# A fitted model's guesses for possibly hypothetical materials (not first-principles results)

| crystal | symmetry | method | result |
|---|---|---|---|
| BeAu2SiSe4 | I222 | ML-r²SCAN and HSE06 | high-frequency relative permittivity 6.61 |
| BeGa4Te7 | C2 | ML-r2SCAN | clamped-ion permittivity ε_∞ computed with the r2SCAN functional 9.3 |